P4/nmm BiOBr(001) on I-42m Cu2CdSiTe4(001) by ML-r²SCAN+rVV10 with HSE06 band edges → VBO (film relative to the substrate) -3.02 eV